(11-20)-oriented NiSe surface (P6_3/mmc, hexagonal); ML-r2SCAN+rVV10; work function φ: 5.36 eV
orthorhombic NiSi(111) with a cubic Pb(111) overlayer; ML-r2SCAN+rVV10 (remark: this method failed a lab check); work of separation W_sep: 1.88 J/m2
ordered Mg4.5Zn0.5Si3Bi2O14 (I4_1/acd, tetragonal); ML-r2SCAN meta-GGA; estimated energy gap: 3.71 eV
Hf12Mg2InCu15 (R-3m, rhombohedral); ML-r2SCAN meta-GGA; shear elastic modulus: 52 GPa
Ca5Ni4La (P4/mmm, tetragonal); ML-r2SCAN meta-GGA; K0: 38.5 GPa
(1 0 1)-oriented Ba6NiPd2 surface (Pnnm, orthorhombic); an ML model of the study of adsorption in HSE06+D4 (starting from r2SCAN+rVV10's structures); H adsorption energy (HSE06+D4): -0.65 eV
(0001)-oriented Ti3Sn2GeRu4Pt5 surface (R3m, rhombohedral); ML-r2SCAN meta-GGA; energy of oxygen adsorption with the regularized-restored SCAN (r²SCAN) functional: 0.95 eV
Zn0.6Y0.4Si0.73N0.31/InGaSb2 heterojunction; ML-r2SCAN with hybrid band edges (remark: a learned potential made the glass; this method failed a lab check); conduction-band offset ΔEc (barrier for electrons): 1.69 eV
Fe–Co–B amorphous alloy (61 at.% Fe, 22 at.% Co and 17 at.% B); ML-r2SCAN meta-GGA (remark: a learned potential made the glass; the modulus is about 15% above a fully relaxed glass's); Young's modulus (Y): 170 GPa
K2SrCr2Si3O11 (P-1, triclinic); ML-r2SCAN+U; mh*: 16.2 m_e
cubic NbIr3(111)/trigonal SrMg2N2(0001) Schottky contact; ML-r2SCAN+rVV10 with HSE06 band edges (remark: this method failed a lab check); φBn: 1.91 eV
(1 0 0)-oriented Rh5Ni6Ga surface (Immm, orthorhombic); ML-r2SCAN meta-GGA; work function φ: 4.81 eV
Rb2Ir3 (Immm, orthorhombic); ML-r2SCAN meta-GGA; K0: 62 GPa
RbTlB2Cl8 (R-3, rhombohedral); ML-r2SCAN+rVV10; average electron effective mass: 1.56 m_e
Sn2Al2O7 (Cmmm, orthorhombic); ML-r2SCAN+rVV10; shear elastic modulus: 101 GPa
Tm2Si2O7 (C2/m); ML-r2SCAN meta-GGA; mh*: 3.18 m_e
a-SiAlPOx (Si:Al:P = 54:36:10); ML-r2SCAN meta-GGA (remark: a learned potential made the glass); ε(0): 4.72
Zn (P6_3/mmc, hexagonal), Au in dilute solid solution; ML-r2SCAN meta-GGA; solution energy relative to the elemental solute: -0.10 eV
AlBeTe (P2_1/c, monoclinic); ML-r2SCAN+rVV10; enthalpy of formation: -0.11 eV atom⁻¹
a-HfZnNbOx (Hf:Zn:Nb = 39:31:30); ML-r2SCAN+rVV10 (remark: a learned potential made the glass); Young's modulus (Y): 108 GPa
CrZr2Se4 (C2/m), (10-1) surface; ML-r2SCAN meta-GGA; work function φ: 4.29 eV
Mn2Al2Si (P-3m1, trigonal); ML-GGA-PBEsol; bulk resistivity at room temperature: 34.2 uOhm cm
a-Ba-Zr-O-N (cation ratio Ba:Zr = 62:38, N/(N+O) = 0.48); ML-r2SCAN meta-GGA (remark: a learned potential made the glass); ε(0): 19.0
Zr21Zn7Cd3Co28Pt5 (P-42m, tetragonal); ML-r2SCAN meta-GGA; bare plasma frequency ωpl: 2.23 eV